Q: What does ML-r2SCAN+U give for triclinic CsVBiPbO$_3$F$_4$ in P$\bar{1}$, triclinic?
A: The effective hole mass is 15.3 m_0.

Q: What does ML-r2SCAN+rVV10 give for LiScHfS4 in R-3c?
A: The effective hole mass is 0.79 m_0.

Q: What does ML-r2SCAN meta-GGA give for InPuF6 in R-3?
A: The effective hole mass is 27.1 m_0.

Task: estimate the ML-r2SCAN meta-GGA result for triclinic LiBa$_2$ReO$_6$ in P$\bar{1}$, triclinic.
Answer: effective hole mass 3.9 m_0

Q: What does ML-r2SCAN meta-GGA give for triclinic lanthanum(III) tungstate in P$\bar{1}$, triclinic?
A: The effective hole mass is 9.3 m_0.

Q: What does ML-r2SCAN+rVV10 give for Na7Sn4I2Br21 in Cm?
A: The effective hole mass is 4.3 m_0.

Q: What does ML-r2SCAN+rVV10 give for orthorhombic Rb$_3$Gd$_3$MgHg$_2$Se$_9$ in Cmcm, orthorhombic?
A: The effective hole mass is 1.00 m_0.

Q: What does ML-r2SCAN meta-GGA give for La5Mg5Al3Ga2Se12S8 in Imma?
A: The effective hole mass is 1.38 m_0.

Q: What does ML-r2SCAN meta-GGA give for triclinic ZnTa$_2$N$_4$ in P$\bar{1}$, triclinic?
A: The effective hole mass is 0.96 m_0.

Q: What does ML-r2SCAN+rVV10 give for monoclinic Ca$_2$H$_{22}$C$_{13}$N$_6$Cl$_4$ in Cc, monoclinic?
A: The effective hole mass is 7.8 m_0.

Task: estimate the ML-r2SCAN meta-GGA result for orthorhombic Lu$_2$Se$_2$S in Immm, orthorhombic.
Answer: effective hole mass 0.52 m_0

Task: estimate the ML-r2SCAN+U+rVV10 result for rhombohedral Zn$_3$PdBr$_8$ in R$\bar{3}$m, rhombohedral.
Answer: effective hole mass 2.18 m_0